Estimates for ideal, clean interfaces

ML-estimated r²SCAN+rVV10 predicts that the TaC(100)/K2O(111) interface (remark: this method failed a lab check: work of separation) has an interfacial work of separation of 0.5 J m⁻².

ML-estimated r²SCAN+rVV10 predicts that the Li(100)/Ag(100) interface has an interfacial work of separation of 1.8 J m⁻².

ML-estimated r²SCAN+rVV10 predicts that the Ba2Nb5O9(001)/cubic GeTe(110) interface (remark: this method failed a lab check: work of separation) has an interfacial work of separation of 1.1 J m⁻².

ML-estimated r²SCAN+rVV10 gives the cubic CdS(110)/tetragonal ZrO2(100) interface an interfacial work of separation of 0.6 J m⁻².